Surrogate-model predictions

* monoclinic HfO$_2$, C–H complex (C$_\text{i}$–H$_\text{i}$): surrogate DFT-HSE06 association energy for C$_\text{i}$[0] + H$_\text{i}$[+1] ⇌ (C$_\text{i}$-H$_\text{i}$)[+1] (isolated defects minus complex) 0.82 eV
* quartz-type GeO$_2$, Mg–Ti complex (Mg$_\text{Ge}$–Ti$_\text{Ge}$): ML-predicted DFT-HSE06 association energy for Mg$_\text{Ge}$[−1] + Ti$_\text{Ge}$[0] ⇌ (Mg$_\text{Ge}$-Ti$_\text{Ge}$)[−1] (isolated defects minus complex) 0.49 eV
* β-Ga$_2$O$_3$, N–Mn complex (N$_\text{O}$–Mn$_\text{i}$): ML-DFT-HSE06 association energy for neutral defects (isolated defects minus complex) 1.98 eV
* diamond cubic Si [Fd$\bar{3}$m], Ag–O complex (Ag$_\text{Si}$–O$_\text{i}$): estimated DFT-HSE06 association energy for Ag$_\text{Si}$[+1] + O$_\text{i}$[0] ⇌ (Ag$_\text{Si}$-O$_\text{i}$)[+1] (isolated defects minus complex) 0.64 eV
* A-La$_2$O$_3$, W–Y complex (W$_\text{La}$–Y$_\text{La}$): ML-estimated DFT-HSE06 association energy for W$_\text{La}$[+3] + Y$_\text{La}$[0] ⇌ (W$_\text{La}$-Y$_\text{La}$)[+3] (isolated defects minus complex) 0.31 eV
* wurtzite GaN [P63mc], Li on Ga's site next to W on Ga's site: ML-estimated DFT-HSE06 association energy for Li$_\text{Ga}$[−1] + W$_\text{Ga}$[+3] ⇌ (Li$_\text{Ga}$-W$_\text{Ga}$)[+2] (isolated defects minus complex) 1.83 eV
* rhombohedral LaAlO3 [R-3c], Ga on La's site next to Ge on La's site: ML-predicted DFT-HSE06 association energy for n-type limit, E$_F$ = E$_c$ (isolated defects minus complex) -0.07 eV
* diamond (C), Cl–Sn complex (Cl$_\text{C}$–Sn$_\text{C}$): ML-DFT-HSE06 association energy for Cl$_\text{C}$[+1] + Sn$_\text{C}$[0] ⇌ (Cl$_\text{C}$-Sn$_\text{C}$)[+1] (isolated defects minus complex) 0.87 eV
* InGaZnO4 [P2/m], Li on Zn's site next to P on O's site, an ordered alloy: ML-predicted DFT-HSE06 association energy for Li$_\text{Zn}$[0] + P$_\text{O}$[+5] ⇌ (Li$_\text{Zn}$-P$_\text{O}$)[+5] (isolated defects minus complex) 2.56 eV
* zincblende ZnSe [F$\bar{4}$3m], Mg–Ta complex (Mg$_\text{Zn}$–Ta$_\text{Zn}$): ML-estimated DFT-HSE06 association energy for n-type limit, E$_F$ = E$_c$ (isolated defects minus complex) 0.04 eV
* α-Al$_2$O$_3$, Si–Si complex (Si$_\text{Al}$–Si$_\text{Al}$): estimated DFT-HSE06 association energy for n-type limit, E$_F$ = E$_c$ (isolated defects minus complex) 0.21 eV
* alpha-SnO, K–Nb complex (K$_\text{Sn}$–Nb$_\text{Sn}$): surrogate DFT-HSE06 association energy for K$_\text{Sn}$[−1] + Nb$_\text{Sn}$[+1] ⇌ (K$_\text{Sn}$-Nb$_\text{Sn}$)[0] (isolated defects minus complex) 0.29 eV
* zinc-blende InP [F-43m], C on In's site next to interstitial H: estimated DFT-HSE06 association energy for C$_\text{In}$[+1] + H$_\text{i}$[+1] ⇌ (C$_\text{In}$-H$_\text{i}$)[+2] (isolated defects minus complex) 1.02 eV
* monoclinic ordered Hf$_{0.5}$Zr$_{0.5}$O$_2$ [Pc], Cd–Cu complex (Cd$_\text{Hf}$–Cu$_\text{Hf}$), ordered alloy phase: ML-estimated DFT-HSE06 association energy for n-type limit, E$_F$ = E$_c$ (isolated defects minus complex) -0.6 eV
* monoclinic ZrO$_2$ [P2$_1$/c], La–Re complex (La$_\text{Zr}$–Re$_\text{Zr}$): surrogate DFT-HSE06 association energy for neutral defects (isolated defects minus complex) 3.36 eV
* tetragonal SrTiO$_3$ [I4/mcm], Ta–vacancy complex (Ta$_\text{Sr}$–Vac$_\text{O}$): ML-predicted DFT-HSE06 association energy for Ta$_\text{Sr}$[+1] + Vac$_\text{O}$[+2] ⇌ (Ta$_\text{Sr}$-Vac$_\text{O}$)[+3] (isolated defects minus complex) 0.1 eV
* 2H-WSe$_2$, C–C complex (C$_\text{Se}$–C$_\text{i}$): estimated DFT-HSE06 association energy for neutral defects (isolated defects minus complex) 4.09 eV
* zinc-blende GaAs [F-43m], interstitial Mn next to interstitial N: ML-estimated DFT-HSE06 association energy for Mn$_\text{i}$[+1] + N$_\text{i}$[−1] ⇌ (Mn$_\text{i}$-N$_\text{i}$)[0] (isolated defects minus complex) 1.51 eV
* 4H-SiC [P63mc], Si on C's site next to a vacancy of Si: ML-predicted DFT-HSE06 association energy for p-type limit, E$_F$ = E$_v$ (isolated defects minus complex) 3.55 eV
* ceria (CeO$_2$), Al–Sn complex (Al$_\text{Ce}$–Sn$_\text{Ce}$): ML-predicted DFT-HSE06 association energy for Al$_\text{Ce}$[+2] + Sn$_\text{Ce}$[0] ⇌ (Al$_\text{Ce}$-Sn$_\text{Ce}$)[+2] (isolated defects minus complex) 0.54 eV
* anatase TiO2 [I41/amd], Y on Ti's site next to interstitial Co: estimated DFT-HSE06 association energy for Y$_\text{Ti}$[0] + Co$_\text{i}$[+3] ⇌ (Y$_\text{Ti}$-Co$_\text{i}$)[+3] (isolated defects minus complex) 0.15 eV
* zincblende Si$_{0.5}$Ge$_{0.5}$ [F$\bar{4}$3m], F–Na complex (F$_\text{i}$–Na$_\text{i}$), ordered alloy phase: ML-estimated DFT-HSE06 association energy for E$_F$ = E$_v$ + E$_g$/2 (isolated defects minus complex) 0.56 eV
* tetragonal HfSiO$_4$ [I4$_1$/amd], La–Sn complex (La$_\text{Hf}$–Sn$_\text{Hf}$): ML-predicted DFT-HSE06 association energy for La$_\text{Hf}$[+1] + Sn$_\text{Hf}$[0] ⇌ (La$_\text{Hf}$-Sn$_\text{Hf}$)[+1] (isolated defects minus complex) 0.1 eV
* α-quartz SiO$_2$ [P3$_2$21], Mg–Si complex (Mg$_\text{Si}$–Si$_\text{i}$): estimated DFT-HSE06 association energy for neutral defects (isolated defects minus complex) 8.43 eV